# Properties predicted by machine learning for possibly hypothetical materials

* InLa₆Ge (P4/mmm, tetragonal): ML-DFT-r2SCAN Young's modulus 56 GPa
* NbHTe2 (R3m): ML-r²SCAN+rVV10 hole density of states mass 2.15 m_e
* KGdGe2O6 (C2/c): ML-r²SCAN0 net moment 0.017 μB/atom
* Ga₂PtMo₇ (I4/mmm, tetragonal): ML-DFT-r2SCAN interband ε2 (2 eV) 33.3